- Ba2PdAu [R3m]: ML-r2SCAN+rVV10 density of states at the Fermi level 0.605 per eV per atom
- intermetallic Sc$_{2}$CoGa [Amm2, orthorhombic]: ML-r2SCAN meta-GGA density of states at the Fermi level 0.695 per eV per atom
- intermetallic Sr$_{2}$Rh$_{3}$Cu [R-3m, rhombohedral]: ML-r2SCAN meta-GGA density of states at the Fermi level 0.630 per eV per atom
- Pb [Fm-3m]: ML-r2SCAN meta-GGA density of states at the Fermi level 0.529 per eV per atom
- intermetallic Zr$_{8}$Co$_{2}$Zn [C2/m, monoclinic]: ML-r2SCAN meta-GGA density of states at the Fermi level 0.77 per eV per atom
- calcium lanthanum nitride (CaLaN$_{4}$) [C2, monoclinic]: ML-r2SCAN meta-GGA density of states at the Fermi level 0.435 per eV per atom
- Ca$_{9}$La$_{3}$Nd$_{5}$Ga$_{3}$Rh$_{6}$ [F-43m, cubic]: ML-r2SCAN meta-GGA density of states at the Fermi level 0.707 per eV per atom
- gold palladium germanide (Au$_{3}$Pd$_{4}$Ge$_{2}$) [C2/m, monoclinic]: ML-r2SCAN meta-GGA density of states at the Fermi level 0.323 per eV per atom